Estimated by a model fitted to DFT

We ran ML-r2SCAN+rVV10 on Nb3B2 (111) on a Zr2Si (101) substrate and found that its ideal work of separation is 4.02 J/m².
When Pt2Ge3 (001) on a LaSn3 (100) substrate is calculated with ML-r2SCAN+rVV10, the ideal work of separation is 1.84 J/m².
We ran ML-r2SCAN+rVV10 on TmTl (110) on a hexagonal MoTe2 (0001) substrate (remark: this method failed a lab check: work of separation) and found that its ideal work of separation is 1.03 J/m².
We ran ML-r2SCAN+rVV10 on Pm-3m Ti3AlN(110) on P213 ZrOS(110) (remark: this method failed a lab check: work of separation) and found that its ideal work of separation is 2.87 J/m².
We ran ML-r2SCAN+rVV10 on Nb3Pt (111) on an AlNbO4 (001) substrate (remark: this method failed a lab check: work of separation) and found that its ideal work of separation is 1.54 J/m².
We ran ML-r2SCAN+rVV10 on Ir (111) on a Cd (10-11) substrate and found that its ideal work of separation is 3.16 J/m².
We ran ML-r2SCAN+rVV10 on Re (10-11) on a MoN (11-20) substrate and found that its ideal work of separation is 5.01 J/m².
When MnAs (10-10) on a tetragonal PbTiO3 (210) substrate is calculated with ML-r2SCAN+rVV10 (remark: this method failed a lab check: work of separation), the ideal work of separation is 0.97 J/m².
We ran ML-r2SCAN+rVV10 on the Ga (010)/fluorite-type BaF2 (110) interface (remark: this method failed a lab check: a work of adhesion's change between two substrates) and found that its ideal work of separation is 0.4 J/m².
When HfC (100) on a ScAuSn (100) substrate is calculated with ML-r2SCAN+rVV10 (remark: this method failed a lab check: work of separation), the ideal work of separation is 1.42 J/m².
When Pd (111) on a PtGe (011) substrate is calculated with ML-r2SCAN+rVV10, the ideal work of separation is 3.13 J/m².
When YCo5 (0001) on a rhombohedral Al2O3 (0001) substrate is calculated with ML-r2SCAN+rVV10 (remark: this method failed a lab check: work of separation), the ideal work of separation is 2.19 J/m².